Calculated results with some random noise added

crystal & symmetry & system & theory & thermodynamic charge transition level (0/-2) from the valence band [eV] \\
\hline
monoclinic HfO2 & P21/c & Lu at a site normally held by Hf with the Sc_Hf substitutional defect as its nearest neighbour & approximate HSE06 & 0.5 \\